SrGaCl₅ [#19] by ML-r²SCAN with spin–orbit coupling → spin-orbit-induced spin splitting in the valence band 0.35 meV
GaO(NH2) [P2] by ML-r²SCAN with spin–orbit coupling → spin-orbit-induced spin splitting in the valence band 0.06 meV
Cs₂AuClF₈ [#71] by ML-r²SCAN with spin–orbit coupling → spin-orbit-induced spin splitting in the valence band 0.00 meV
Se₁₈H₁₈Cl₂N₂O₂ [#2] by ML-r²SCAN with spin–orbit coupling → spin-orbit-induced spin splitting in the valence band 0.00 meV
Ba₃Rh₂H₁₂ [#164] by ML-r²SCAN with spin–orbit coupling → spin-orbit-induced spin splitting in the valence band 0.00 meV
Na2LiYF6 [R3] by ML-r²SCAN with spin–orbit coupling → spin-orbit-induced spin splitting in the valence band 4.70 meV
Ca₂CdO₂Cl₂ [#62] by ML-r²SCAN with spin–orbit coupling → spin-orbit-induced spin splitting in the valence band 0.00 meV
NaRaCoH₆ [#216] by ML-r²SCAN with spin–orbit coupling → spin-orbit-induced spin splitting in the valence band 5.64 meV
Fr₂U₂W₂O₁₃ [#2] by ML-r²SCAN with spin–orbit coupling → spin-orbit-induced spin splitting in the valence band 0.00 meV
BaSbO₃ [#1] by ML-r²SCAN with spin–orbit coupling → spin-orbit-induced spin splitting in the valence band 1.70 meV
Na2LiAl3H12 [R-3m] by ML-r²SCAN with spin–orbit coupling → spin-orbit-induced spin splitting in the valence band 0.00 meV
SrCu₂Si₂Se₃S₃ [#21] by ML-r²SCAN with spin–orbit coupling → spin-orbit-induced spin splitting in the valence band 0.23 meV